Surrogate-model predictions

[ML-r2SCAN+rVV10] tetragonal PdHg(101)/orthorhombic beryllium silicon nitride (010) stack (remark: this method failed a lab check: work of separation): work of separation = 1.5 J/m²
[ML-r2SCAN+rVV10] orthorhombic LiC(011)/monoclinic indium germanate (010) stack: work of separation = 1.45 J/m²
[ML-r2SCAN+rVV10] trigonal silver subfluoride (01-11)/silica(100) [I-42d] stack (remark: this method failed a lab check: work of separation): work of separation = 1.59 J/m²
[ML-r2SCAN+rVV10] film of cadmium(0001) on niobium nitride (110) (remark: this method has passed no lab check, and failed one on pairs that react): work of separation = 1.86 J/m²
[ML-r2SCAN+rVV10] I4/mmm Pa(110) on Cmcm ScSi(111): work of separation = 2.67 J/m²
[ML-r2SCAN+rVV10] orthorhombic zirconium monosilicide (111)/tetragonal titanium trialuminide (101) stack: work of separation = 2.59 J/m²
[ML-r2SCAN+rVV10] cubic Ca3SnO(110)/α-BiNbO4(110) stack: work of separation = 1.37 J/m²
[ML-r2SCAN+rVV10] orthorhombic Pd3B(001)/rhombohedral lanthanum aluminate (10-14) stack (remark: this method failed a lab check: work of separation): work of separation = 1.73 J/m²
[ML-r2SCAN+rVV10] cubic Pd3Sn(100)/orthorhombic LaOS(111) stack (remark: this method failed a lab check: work of separation): work of separation = 1.48 J/m²
[ML-r2SCAN+rVV10] monoclinic molybdenum dioxide (100)/monoclinic niobium ditelluride (20-1) stack: work of separation = 0.5 J/m²
[ML-r2SCAN+rVV10] I41/amd TbVO4(100) on P21/c NdCuS2(001): work of separation = 0.91 J/m²
[ML-r2SCAN+rVV10] fcc gold(111)/hexagonal LaCu2(10-10) stack: work of separation = 2.79 J/m²
[ML-r2SCAN+rVV10] cubic niobium monoxide (110)/cubic potassium bromide (100) stack (remark: this method failed a lab check: work of separation): work of separation = 0.44 J/m²
[ML-r2SCAN+rVV10] I4/mcm Nb5Ge3(110) on Fm-3m NaBr(110) (remark: this method failed a lab check: work of separation): work of separation = 0.77 J/m²
[ML-r2SCAN+rVV10] wurtz-stannite copper zinc silicon sulfide (110)/tetragonal magnesium fluoride (110) stack: work of separation = 0.25 J/m²
[ML-r2SCAN+rVV10] Au(001) on Co-ended CoSi(111) (FeSi structure) (remark: this method has passed no lab check, and failed one on pairs that react): work of separation = 2.63 J/m²